compound & space group & method & static dielectric constant κ \\
\hline
K$_{4}$ZnMnV$_{4}$O$_{14}$ & P$\bar{4}$ & ML-PBEsol+U & 8.0 \\
YRbO$_{4}$ & Pbcn & ML-r²SCAN+U and HSE06 & 8.6 \\
La$_{3}$AgSiTe$_{7}$ & P6$_{3}$ & ML-r²SCAN & 17.4 \\
HoHSe & P$\bar{6}$m2 & ML-r²SCAN & 14.1 \\
Ag$_{2}$FeSiSe$_{4}$ & Pc & ML-r²SCAN and HSE06 & 9.1 \\
C$_{15}$H$_{12}$S$_{4}$ & P2$_{1}$2$_{1}$2 & ML-r²SCAN and r²SCAN+rVV10 & 3.97 \\
Ba$_{3}$GaSb$_{3}$ & Cmce & ML-r²SCAN and r²SCAN+rVV10 & 18.7 \\
GeN & P$\bar{1}$ & ML-r²SCANh & 10.0 \\
NaInSi$_{4}$O$_{10}$ & P2/c & ML-r²SCAN & 6.28 \\
Na$_{5}$CuF$_{8}$ & Cc & ML-r²SCAN+U and HSE06 & 6.32 \\
CdScO(BO3) & Pnma & ML-r²SCAN & 12.9 \\
NaZnGeI$_{5}$ & P$\bar{4}$2m & ML-r²SCAN and r²SCAN+rVV10 & 13.3 \\